Learned estimates of DFT results for known or invented materials (not first-principles results).

* monoclinic Ge₁₀H₁₄BrN₃O₂ (Cc, no. 9): ML-HSE predicted band gap 3.22 eV
* KGdTeSe (Aem2): ML-DD-r²SCANH with spin-orbit coupling predicted band gap 2.41 eV
* tetragonal CdAl₂GeN₄ (P4mm, no. 99): ML-HSE predicted band gap 2.66 eV
* cubic Fe₄Ru₇CuSn₄ (P4̄3m, no. 215): ML-HSE predicted band gap 0.00 eV
* Na5Hg2In5(SO4)12 (P2/m): ML-HSE predicted band gap 4.61 eV
* orthorhombic Sc₁₁Fe₂₀VO₄₈ (F222, no. 22): ML-HSE predicted band gap 2.34 eV
* orthorhombic NH₄RbF₂ (Pnma, no. 62): ML-HSE predicted band gap 8.16 eV
* Te2BO4 (P21/m): ML-HSE predicted band gap 0.00 eV
* monoclinic MgGe₂SeS₂ (Cc, no. 9): ML-HSE predicted band gap 1.55 eV
* cubic Sm₂TlTe (Fm3̄m, no. 225): ML-HSE (remark: 4f levels left out) predicted band gap 0.00 eV
* triclinic Ca₃MgZrN₄ (P1̄, no. 2): ML-DD-r²SCANH predicted band gap 3.09 eV
* Nd4Ag6Pb2As4S13 (I-42m): ML-HSE (remark: 4f levels left out) predicted band gap 1.42 eV